Estimates for ideal, clean interfaces

* aluminum arsenide (110)/titanium dioxide (110) [P4₂/mnm]: ML-estimated r²SCAN+rVV10 W_sep 0.66 J m-2
* rhombohedral lanthanum aluminate (101̄4)/calcium pyrotantalate (110): ML-estimated r²SCAN+rVV10 W_sep 1 J m-2
* nickel (100)/pentatungsten trisilicide (100): ML-estimated r²SCAN+rVV10 W_sep 3.32 J m-2
* sodium fluoride (100)/rubidium iodide (100): ML-estimated r²SCAN+rVV10 W_sep 0.22 J m-2
* Ti₈C₅ (011̄5)/cubic germanium telluride (110): ML-estimated r²SCAN+rVV10 (remark: this method failed a lab check: work of separation) W_sep 2.24 J m-2
* discandium carbide (101̄0)/lanthanum indate (100): ML-estimated r²SCAN+rVV10 (remark: this method failed a lab check: work of separation) W_sep 2.57 J m-2
* interface between magnesium (0001) and tin monoxide (001): ML-estimated r²SCAN+rVV10 (remark: this method failed a lab check: a work of adhesion's change between two substrates) W_sep 0.34 J m-2
* interface between AgMg (110) and hafnium monosilicide (210): ML-estimated r²SCAN+rVV10 (remark: this method has passed no lab check, and failed one on pairs that react) W_sep 2.14 J m-2
* scandium monogermanide (010)/gold (110): ML-estimated r²SCAN+rVV10 W_sep 2.78 J m-2
* P63/mmc Zr3Al3C5(0001) on P42/nmc Nb4O5(201): ML-estimated r²SCAN+rVV10 W_sep 3.08 J m-2
* SrHg (100)/magnesium germanide (111): ML-estimated r²SCAN+rVV10 (remark: this method failed a lab check: work of separation) W_sep 1.2 J m-2
* titanium hydride (101)/tetragonal hafnium oxide (101): ML-estimated r²SCAN+rVV10 (remark: this method failed a lab check: work of separation) W_sep 1.06 J m-2
* interface between lanthanum (001) and N-terminated ditantalum nitride (1̄21̄1): ML-estimated r²SCAN+rVV10 (remark: this method has passed no lab check, and failed one on pairs that react) W_sep 2.64 J m-2
* dicobalt silicide (001)/zinc fluoride (101): ML-estimated r²SCAN+rVV10 (remark: this method failed a lab check: work of separation) W_sep 0.96 J m-2
* CoPt (001)/PdGa (100): ML-estimated r²SCAN+rVV10 W_sep 3.23 J m-2
* nickel disilicide (110)/bismuth metasilicate (100): ML-estimated r²SCAN+rVV10 (remark: this method failed a lab check: work of separation) W_sep 1.6 J m-2